Estimated by a model fitted to DFT

Hf(0001)–Sr-terminated SrVO3(001) interface | estimated r2SCAN+rVV10 (remark: this method has passed no lab check, and failed one on pairs that react) | work of separation: 1.83 J/m²
cubic LaMg2(111) on hexagonal NbB2(0001) | estimated r2SCAN+rVV10 | work of separation: 4.02 J/m²
Fm-3m NdS(100) on P4/mbm Hf3Ge2(110) | estimated r2SCAN+rVV10 | work of separation: 1.79 J/m²
hexagonal TiSe(10-10) on tetragonal AlInP2(100) [zincblende (110)] | estimated r2SCAN+rVV10 (remark: this method failed a lab check: work of separation) | work of separation: 0.61 J/m²
tetragonal Mn2Au(001) on β-Mn-type Mo3Al2C(110) | estimated r2SCAN+rVV10 | work of separation: 3.88 J/m²
bcc Cr(100) on tetragonal Ta2Se(001) | estimated r2SCAN+rVV10 | work of separation: 1.22 J/m²
tetragonal WB(001) on cubic LaS(100) | estimated r2SCAN+rVV10 | work of separation: 2.05 J/m²
orthorhombic InS(100) on tetragonal Si3Ge(110) [diamond structure (100)] | estimated r2SCAN+rVV10 | work of separation: 0.94 J/m²
cubic BaF2(111) on cubic AlP(111)A | estimated r2SCAN+rVV10 | work of separation: 1.07 J/m²
Ca(001) on B-ended ScB2(11−21) (aluminium diboride structure) | estimated r2SCAN+rVV10 (remark: this method has passed no lab check, and failed one on pairs that react) | work of separation: 2.56 J/m²
rock-salt NiO(100) on PbFCl-type LaSF(001) | estimated r2SCAN+rVV10 | work of separation: 0.7 J/m²
tetragonal CuAu(101) on monoclinic Al2O3(100) | estimated r2SCAN+rVV10 (remark: this method failed a lab check: work of separation) | work of separation: 0.6 J/m²
tetragonal TaO2(100) on cubic Ta3Al2C(110) | estimated r2SCAN+rVV10 | work of separation: 2.11 J/m²
C49 ZrSi2(010) on defect chalcopyrite ZnAl2Se4(100) | estimated r2SCAN+rVV10 (remark: this method failed a lab check: work of separation) | work of separation: 1.13 J/m²
P63/mmc Zr(0001) on P-43m Cu3NbSe4(110) | estimated r2SCAN+rVV10 (remark: this method failed a lab check: work of separation) | work of separation: 2.39 J/m²
face-centered cubic Pb(110) on rhombohedral CaMgC2O6(10-11) | estimated r2SCAN+rVV10 (remark: this method failed a lab check: work of separation) | work of separation: 0.34 J/m²
La(001)–HfN(110) interface | estimated r2SCAN+rVV10 (remark: this method has passed no lab check, and failed one on pairs that react) | work of separation: 2.96 J/m²
high-temperature BaSiO3(001) on tetragonal La2Pd2O5(100) | estimated r2SCAN+rVV10 | work of separation: 0.93 J/m²
delafossite PtCoO2(0001) on hexagonal Nb5N6(10-10) | estimated r2SCAN+rVV10 | work of separation: 5.66 J/m²
hexagonal close-packed Lu(0001) on cubic CsPbCl3(100) | estimated r2SCAN+rVV10 (remark: this method failed a lab check: work of separation) | work of separation: 2.43 J/m²
monoclinic LaTaO4(001) on rhombohedral ZnSnO3(11-20) | estimated r2SCAN+rVV10 | work of separation: 1.77 J/m²
Mo(110) on CaF2(110) (fluorite structure) | estimated r2SCAN+rVV10 (remark: this method failed a lab check: a work of adhesion's change between two substrates) | work of separation: 0.66 J/m²
cubic YB6(111) on orthorhombic Ag2SO4(001) | estimated r2SCAN+rVV10 (remark: this method failed a lab check: work of separation) | work of separation: 1.57 J/m²
pyrite-type PdSb2(100) on trigonal Co2AlSi2(11-20) | estimated r2SCAN+rVV10 | work of separation: 1.67 J/m²
tetragonal CuAu(101) on stannite-type Cu2CdGeTe4(110) | estimated r2SCAN+rVV10 (remark: this method failed a lab check: work of separation) | work of separation: 1.12 J/m²
L12 TmIn3(100) on NaCl-type TbAs(100) | estimated r2SCAN+rVV10 | work of separation: 1.4 J/m²
hexagonal Sc5Si3(10-10) on orthorhombic Ag2SO4(011) | estimated r2SCAN+rVV10 (remark: this method failed a lab check: work of separation) | work of separation: 2.78 J/m²
P21/c MoO2(100) on P6/mmm YCu5(0001) | estimated r2SCAN+rVV10 | work of separation: 2.22 J/m²
orthorhombic CsS(011) on hexagonal CaP(10-10) | estimated r2SCAN+rVV10 | work of separation: 0.53 J/m²
tetragonal Y2Ge2O7(001) on cubic AgSbF6(100) | estimated r2SCAN+rVV10 | work of separation: 1.18 J/m²
tetragonal Cr5B3(001) on cubic YP(100) | estimated r2SCAN+rVV10 | work of separation: 3.49 J/m²
hexagonal NdGa2(0001) on trigonal ZrSe2(0001) | estimated r2SCAN+rVV10 (remark: this method failed a lab check: work of separation) | work of separation: 1.73 J/m²